Estimated by a model fitted to DFT

Sc(0001) in contact with α-cristobalite-structured SiO2(101)
functional: estimated r²SCAN+rVV10
remark: this method failed a lab check: a work of adhesion's change between two substrates
work of separation: 1.57 J/m²

Im-3m K(100) grown on Pm-3m NdZn(110)
functional: estimated r²SCAN+rVV10
work of separation: 0.65 J/m²

Ni(001) in contact with NaTaO3(010)
functional: estimated r²SCAN+rVV10
remark: this method failed a lab check: a work of adhesion's change between two substrates
work of separation: 0.82 J/m²

I-4 ZnIn2Te4(100) grown on Fd-3m ZnRh2O4(100)
functional: estimated r²SCAN+rVV10
work of separation: 1.38 J/m²